Machine-learning estimates, not calculations

surrogate r2SCAN+rVV10 predicts that cubic Ag(100) grown on rhombohedral LiPb(10-11) has a work of interfacial separation of 1.36 J/m².

surrogate r2SCAN+rVV10 gives Ca(111) bonded to NbO(110) (remark: this method has passed no lab check, and failed one on pairs that react) a work of separation (WoS) of 2.38 J/m².

surrogate r2SCAN+rVV10 predicts that P4/mmm TiAl(001) on P63/mmc C(0001) has a work of interfacial separation of 2.15 J/m².

surrogate r2SCAN+rVV10 predicts that tetragonal TiAl(101) grown on tetragonal ZnAl2Se4(100) (remark: this method failed a lab check: work of separation) has a work of interfacial separation of 1.15 J/m².

surrogate r2SCAN+rVV10 gives Fm-3m Cu(111) on P-3m1 SrMg2Bi2(10-11) (remark: this method failed a lab check: work of separation) a work of interfacial separation of 1.32 J/m².

surrogate r2SCAN+rVV10 predicts that cubic SrMg(100) grown on trigonal Ta2C(01-11) has a work of interfacial separation of 2.15 J/m².

surrogate r2SCAN+rVV10 gives tetragonal Mn2Au(001) grown on orthorhombic CdP2(010) (remark: this method failed a lab check: work of separation) a work of interfacial separation of 1.97 J/m².

surrogate r2SCAN+rVV10 gives hexagonal MgTe(10-10) grown on rhombohedral RbLuO2(10-14) a work of interfacial separation of 0.89 J/m².

surrogate r2SCAN+rVV10 gives cubic AlP(100) grown on tetragonal Cs2HgO2(110) a work of interfacial separation of 1.39 J/m².

surrogate r2SCAN+rVV10 predicts that orthorhombic LaScO3(100) grown on orthorhombic LaGaO3(100) has a work of interfacial separation of 3.03 J/m².

surrogate r2SCAN+rVV10 predicts that Pm-3m YZn(111) on Pnma Ni3B(010) has a work of interfacial separation of 4.32 J/m².

surrogate r2SCAN+rVV10 gives cubic MgCu2(111) grown on rhombohedral Fe2O3(0001) (remark: this method failed a lab check: work of separation) a work of interfacial separation of 3.48 J/m².

surrogate r2SCAN+rVV10 predicts that rhombohedral PdCoO2(01-15) grown on monoclinic CoGe(110) has a work of interfacial separation of 2.86 J/m².

surrogate r2SCAN+rVV10 gives orthorhombic FeAl3Si2(110) grown on cubic Mg2Sn(111) (remark: this method failed a lab check: work of separation) a work of interfacial separation of 1.34 J/m².

surrogate r2SCAN+rVV10 predicts that P63/mmc Ti(10-11) on P-3m1 ZrTe2(0001) has a work of interfacial separation of 1.95 J/m².

surrogate r2SCAN+rVV10 predicts that Sc(0001) on TaN-ended Ta2N(10−11) (ε-Fe2N structure) (remark: this method has passed no lab check, and failed one on pairs that react) has a work of separation (WoS) of 3.48 J/m².

surrogate r2SCAN+rVV10 gives monoclinic AlGa3N4(010) [wurtzite (11-20)] grown on hexagonal K3P(10-10) a work of interfacial separation of 0.77 J/m².

surrogate r2SCAN+rVV10 gives Fm-3m NiSi2(110) on Pnnm CrB4(100) a work of interfacial separation of 3.66 J/m².

surrogate r2SCAN+rVV10 predicts that cubic Cs2TeBr6(111) grown on cubic BaO(100) has a work of interfacial separation of 0.28 J/m².

surrogate r2SCAN+rVV10 predicts that I4/mcm V5Si3(101) on P212121 Ag2GeO3(010) (remark: this method failed a lab check: work of separation) has a work of interfacial separation of 3.43 J/m².

surrogate r2SCAN+rVV10 gives Pb(001) on YF3(111) (β-YF3 structure) (remark: this method failed a lab check: a work of adhesion's change between two substrates) a work of separation (WoS) of 0.31 J/m².

surrogate r2SCAN+rVV10 gives hexagonal Mg(0001) grown on hexagonal YCo5(11-21) a work of interfacial separation of 2.67 J/m².

surrogate r2SCAN+rVV10 gives tetragonal Ti5Te4(110) grown on TiO2(100) (P42/mnm) (remark: this method failed a lab check: work of separation) a work of interfacial separation of 0.67 J/m².

surrogate r2SCAN+rVV10 predicts that Im-3m Nb(100) on I41/amd Sn(101) has a work of interfacial separation of 3.24 J/m².

surrogate r2SCAN+rVV10 predicts that tetragonal MgSb2O6(001) grown on orthorhombic Cs2S(100) has a work of interfacial separation of 0.8 J/m².

surrogate r2SCAN+rVV10 gives Tl(0001) bonded to Pd-terminated PdCoO2(0001) (remark: this method has passed no lab check, and failed one on pairs that react) a work of separation (WoS) of 2.91 J/m².

surrogate r2SCAN+rVV10 gives cubic AcH2(111) grown on orthorhombic Y4C5(100) a work of interfacial separation of 0.99 J/m².

surrogate r2SCAN+rVV10 predicts that hexagonal Ta2AlC(0001) grown on hexagonal Nb2AlC(0001) has a work of interfacial separation of 6.43 J/m².

surrogate r2SCAN+rVV10 gives tetragonal PdS(110) grown on cubic GaN(110) a work of interfacial separation of 0.99 J/m².

surrogate r2SCAN+rVV10 gives orthorhombic Ca2SnO4(101) grown on rhombohedral AgInO2(01-12) a work of interfacial separation of 1.25 J/m².

surrogate r2SCAN+rVV10 gives tetragonal SrHCl(001) grown on hexagonal InGaO3(11-20) a work of interfacial separation of 0.81 J/m².

surrogate r2SCAN+rVV10 gives Ce(001) bonded to ε-TaN-structured TaN(11−20) (remark: this method has passed no lab check, and failed one on pairs that react) a work of separation (WoS) of 3.03 J/m².